Estimates for ideal, clean interfaces

a film of LaGa2 (0001) on TiGe2 (010) was studied in ML-r2SCAN+rVV10, where its work of separation equals 2.24 J/m².
Within ML-r2SCAN+rVV10, a film of Co2Al9 (001) on RuAl (100) is found to have a work of separation of 6.56 J/m².
a film of Tm (0001) on CoSi (111) was studied in ML-r2SCAN+rVV10, where its work of separation equals 4.43 J/m².
a film of IrO2 (101) on TaNi3 (010) was studied in ML-r2SCAN+rVV10, where its work of separation equals 4.55 J/m².
a film of hexagonal MoS2 (0001) on Cu3TaSe4 (110) was studied in ML-r2SCAN+rVV10, where its work of separation equals 0.37 J/m².
Within ML-r2SCAN+rVV10, a film of cubic TaN (100) on Ga (100) is found to have a work of separation of 1.64 J/m².
Within ML-r2SCAN+rVV10, a film of Ba2BiSbO6 (11-20) on PbS (110) is found to have a work of separation of 0.6 J/m².
a film of LaSb (100) on Na2PtO2 (010) was studied in ML-r2SCAN+rVV10 (remark: this method failed a lab check: work of separation), where its work of separation equals 0.92 J/m².
Within ML-r2SCAN+rVV10, a film of hexagonal NbN (10-11) on RbHoS2 (0001) (remark: this method failed a lab check: work of separation) is found to have a work of separation of 0.34 J/m².
a film of ThNi2 (0001) on CuAl2 (110) was studied in ML-r2SCAN+rVV10, where its work of separation equals 4.16 J/m².
a film of TiO2 (101) [I41/amd] on rhombohedral GeTe (11-20) was studied in ML-r2SCAN+rVV10, where its work of separation equals 0.38 J/m².
P-3m1 BaMg2As2(0001) on P-3m1 MgBr2(0001) was studied in ML-r2SCAN+rVV10, where its work of separation equals 0.24 J/m².
a film of Ga3PO7 (11-20) on CoF2 (100) was studied in ML-r2SCAN+rVV10, where its work of separation equals 1.26 J/m².
Within ML-r2SCAN+rVV10, a film of Mo (110) on Pd7Se4 (010) is found to have a work of separation of 3.43 J/m².
Within ML-r2SCAN+rVV10, a film of Ta2Ni (110) on cubic GeTe (100) (remark: this method failed a lab check: work of separation) is found to have a work of separation of 3.5 J/m².
Within ML-r2SCAN+rVV10, a film of InP (110) on PtAs2 (100) is found to have a work of separation of 1.45 J/m².
Pm-3m Ti3AlN(111) on Im-3m Na(100) was studied in ML-r2SCAN+rVV10, where its work of separation equals 1.08 J/m².
Within ML-r2SCAN+rVV10, a film of TiTe2 (0001) on AuSn4 (010) is found to have a work of separation of 0.43 J/m².
Within ML-r2SCAN+rVV10, R-3m Bi(0001) on R-3 TiNb3O6(10-11) (remark: this method failed a lab check: work of separation) is found to have a work of separation of 0.47 J/m².
a film of BaCu2O2 (101) on SiSe2 (110) was studied in ML-r2SCAN+rVV10, where its work of separation equals 0.51 J/m².
a film of ScSb (100) on AuI (001) was studied in ML-r2SCAN+rVV10 (remark: this method failed a lab check: work of separation), where its work of separation equals 0.37 J/m².
Within ML-r2SCAN+rVV10, Fm-3m LaTe(100) on Fm-3m ZrN(100) is found to have a work of separation of 1.03 J/m².
Within ML-r2SCAN+rVV10, a film of Cr3C (010) on NaHF2 (01-12) (remark: this method failed a lab check: work of separation) is found to have a work of separation of 0.83 J/m².
a film of rhombohedral Al2O3 (0001) on CaMg2As2 (0001) was studied in ML-r2SCAN+rVV10, where its work of separation equals 1.42 J/m².
a film of BaPd (111) on Ag3Sn (001) was studied in ML-r2SCAN+rVV10, where its work of separation equals 1.51 J/m².
a film of V (100) on Cu3Al (001) was studied in ML-r2SCAN+rVV10, where its work of separation equals 3.45 J/m².
a film of ZnTe (100) on MgO (100) was studied in ML-r2SCAN+rVV10, where its work of separation equals 0.56 J/m².
Within ML-r2SCAN+rVV10, I4/mmm In(101) on Fm-3m RbF(100) (remark: this method failed a lab check: work of separation) is found to have a work of separation of 0.32 J/m².
Within ML-r2SCAN+rVV10, Imm2 Cu2GeTe3(101) on P-6m2 MoP(10-11) is found to have a work of separation of 1.97 J/m².
Within ML-r2SCAN+rVV10, a film of SrO2 (001) on CaHCl (001) is found to have a work of separation of 0.25 J/m².
a film of Tm (0001) on Ru7B3 (0001) was studied in ML-r2SCAN+rVV10, where its work of separation equals 4.75 J/m².
Pm-3m MgPd(100) on I4/mmm Sr2TiO4(001) was studied in ML-r2SCAN+rVV10 (remark: this method failed a lab check: work of separation), where its work of separation equals 1.01 J/m².